Estimated by a model fitted to DFT

Formula & Case & Theory & Remark & Result \\
\hline
CaF2 & mobile interstitial N [-3], fluorite-type & estimated HSE06 & - & activation energy for migration 1.42 eV \\
anatase (TiO2) & one Y atom in place of a host Ti atom adjacent to Ag on the Ti sublattice & surrogate HSE06 & shallow levels aren't counted & ε(-2/-4) referenced to the valence band edge 1.83 eV \\
w-AlN & vacancy of Al next to interstitial Ni & estimated HSE06 & - & energy lowering upon pairing, v_Al(-3) + Ni_i(0) → v_Al–Ni_i(-3) 1.55 eV \\
monoclinic ZrO2 & interstitial nickel next to an extra, interstitial nickel atom & ML-estimated HSE06 & - & energy lowering upon pairing, Ni_i(+1) + Ni_i(+2) → Ni_i–Ni_i(+3) -0.17 eV \\